# Predictions of a model fitted to DFT for materials that may not exist (not simulated directly)

ML-hybrid DFT (HSE06) run on tetragonal Ag2SeO4 (#121) finished: double refraction = 0.031
ML-hybrid DFT (HSE06) run on triclinic CaCr3(CO3)4 (#2) finished: double refraction = 0.212
ML-hybrid DFT (HSE06) run on orthorhombic ZnMnF4 (#30) finished: double refraction = 0.017
ML-hybrid DFT (HSE06) run on trigonal Ba2MgH6 (#164) finished: double refraction = 0.031
ML-r2SCAN and r2SCAN+rVV10 run on triclinic BiPS4 (#2) finished: double refraction = 0.396
ML-r2SCAN, of the electrons alone, at long wavelengths run on GaSF (P42/mmc) finished: double refraction = 0.321
ML-hybrid DFT (HSE06) run on orthorhombic Ag2ZnGaF7 (#74) finished: double refraction = 0.012
ML-r2SCANh, of the electrons alone, at long wavelengths run on tetragonal CuZn2UTe4 (#121) finished: double refraction = 0.062